Surrogate-model predictions (not first-principles results).

formula & symmetry & method & average acoustic velocity [km/s] \\
\hline
Mg4SiN4 & No. 2 & ML-DFT-r2SCAN & 6.02 \\